Within ML-r2SCAN on a learned potential's paths, Co vacancy diffusion in Co3Mo in P-6m2 (path: the easiest) is found to have a migration barrier of 0.96 eV. Within ML-r2SCAN meta-GGA, Zr11N15 in C2/m is found to have a shear modulus of 99 GPa.